ML-DFT (r2SCAN) gives Mn4SiGe2Pb2Se12 (space group P-1) a high-frequency dielectric constant of 8.4.
ML-r2SCAN+rVV10 predicts that glassy Sn-Zn-W-In-O (cation ratio Sn:Zn:W:In = 54:22:13:11) (remark: a learned potential made the glass) has a formation energy of -1.81 eV per atom.
ML-r2SCAN+rVV10 gives a cubic ZnS(110)/RhTe$_2$(0001) [P-3m1] stack (remark: this method failed a lab check) an ideal work of separation of 0.34 J m⁻².
ML-r2SCAN with hybrid band edges predicts that an amorphous Ta$_{0.8}$Hf$_{0.2}$O$_{2.4}$/InP gate stack (remark: a learned potential made the glass; this method failed a lab check) has a conduction band discontinuity ΔE$_c$ (positive if higher in Ta$_{0.8}$Hf$_{0.2}$O$_{2.4}$) of 1.97 eV.
ML-r2SCAN with HSE06 band edges gives a vanadium-on-Zn substitution in ZnTaO$_3$F (space group P-1) (remark: further charges may be stable) a (+1/0) defect level above the top of the valence band of 4.04 eV.
ML-HSE06 on a learned potential's paths gives migration of the Ba vacancy in Ba$_4$EuO(BO$_3$)$_3$ (space group Cm) (ion charge: 2, path: the easiest) an activation energy for migration of 0.87 eV.
ML-DFT (r2SCAN) gives a Ho/c-BN(001) Schottky contact an interfacial energy of 0.82 J m⁻².
ML-r2SCANh gives a neutral vacant O site ($\mathrm{Va_{O}}$) in magnesium selenate (space group C2/m) (O-rich) a formation energy of 1.25 eV.